Estimates, from a fitted model

For each compound: ML-estimated volume per atom [Å³/atom]; ML-estimated linear thermal expansivity [10⁻⁶ K⁻¹]; ML-estimated θ_D [K]; ML-estimated modulus of elasticity [gigapascals]; ML-estimated thermal conductivity [W/(m K)]
O4PTa: 12.65 8 400 134 3.85
ErMn2O6Ta: 12.00 8 420 179 2.07
orthorhombic Ba7Pd2Te2 (Imm2, #44): 40.3 22 130 28.3 0.54
LiO4Pd2Y: 11.82 11 400 139 4.92
ordered KSe0.5S1.5: 28.9 33 190 20.2 0.88
C3H4O7P4Zn2: 13.09 19 310 35.3 1.98
orthorhombic Ba4Tb0.4Y1.6Cu6O13 (Pmmm, #47): 13.73 15 390 151 5.5
Br3IIn3: 34.7 28 130 20.1 0.385
EuNaSe4Ti: 25.5 18 180 38.0 0.86
KHoO2: 15.94 13 400 139 5.3
AgRbSe4Tb2: 27.2 15 200 61 1.11
CoAs3H13C3NBr6: 15.54 28 180 16.0 1.14
Cr2In2As3: 19.57 14 250 90 2.64
IrSiP3O11: 12.13 11 470 107 4.04
Ca5PbSe6O24: 13.61 14 360 74 2.24
orthorhombic Cs5F10Li2Pr (Pnma, #62): 20.1 33 200 31.0 0.56